{"formula": "Mg₂Te₃Zn", "sg": "Imm2", "xc": "ML-r²SCAN+rVV10", "shear modulus [GPa]": 15.9}
{"formula": "HgNiSe₄", "sg": "P2₁/c", "xc": "ML-r2SCAN meta-GGA", "shear modulus [GPa]": 24.6}